Estimates for ideal, clean interfaces

- monoclinic Ni3Sn4(001) deposited on cubic CsAu(110): ML-estimated r²SCAN+rVV10 (remark: this method failed a lab check: work of separation) work of separation 0.9 J m-2
- cubic TiIr3(110) deposited on hexagonal Ru(10-10): ML-estimated r²SCAN+rVV10 work of separation 5.1 J m-2